Task: estimate the ML-r²SCAN+rVV10 result for C24H36N10U in P-1, triclinic.
Answer: electron band mass 39 m0

Q: What does ML-r²SCAN give for MgGa2O4 in Cm, monoclinic?
A: The electron band mass is 0.30 m0.

Q: What does ML-r²SCAN with HSE06 band edges give for Sr5Ge3 on β-Ga2O3(001) (remark: this method failed a lab check)?
A: The φBn is 0.05 eV.

Q: What does ML-r²SCAN give for ZnAl5 in P6_3/mmc, hexagonal?
A: The predicted bandgap is 0.00 eV.

Q: What does ML-r²SCAN+rVV10 give for a dilute Co solute in Tl in R-3m?
A: The dissolution energy from the elemental solute is 1.93 eV.

Task: estimate the ML-r²SCAN+rVV10 result for melt-quenched amorphous (Al2O3)0.516(SiO2)0.438(P2O5)0.047 (remark: a learned potential made the glass).
Answer: tensile modulus 111 GPa

Q: What does ML-r²SCAN+rVV10 give for 1L-antimonene on a nickel disilicide (111) electrode?
A: The rigid work of separation is 0.79 J/m2.

Q: What does ML-HSE06 give for MnCl3 in C2/c, monoclinic?
A: The high-frequency dielectric constant is 4.15.

Task: estimate the ML-HSE06 result for melt-quenched amorphous La0.52Si0.37Y0.11O1.23N0.31 (remark: a learned potential made the glass).
Answer: predicted gap with tail states 4.26 eV

Task: estimate the ML model of the study of a defect (r²SCAN, against HSE06's band edges) result for silicon replacing aluminum in AlAs in F-43m, cubic (remark: further charges may be stable).
Answer: ΔHf of the defect at EF = E_VBM + Eg/2 in its most favorable growth limit 0.32 eV

Q: What does ML-r²SCAN+rVV10 with HSE06 band edges give for the trigonal zirconium disulfide (0001)/orthorhombic antimony trisulfide (100) heterojunction?
A: The VBO (film relative to the substrate) is -1.00 eV.

Q: What does ML-r²SCAN+rVV10 with HSE06 band edges give for zirconium(0001) in contact with rock salt-structured calcium oxide (110)?
A: The φBn is 1.21 eV.